Formula & Space group & Case & Functional & Remark & Result \\
\hline
PtZrSi2 & P21/m & - & ML-DFT (r2SCAN) & - & ħω_p (r²SCAN) 3.0 eV \\
Ba2HfSe4 & P21/m & N on Se's site & ML-hybrid DFT (HSE06) & further charges may be stable & (0/1-) defect level above the top of the valence band 0.8 eV \\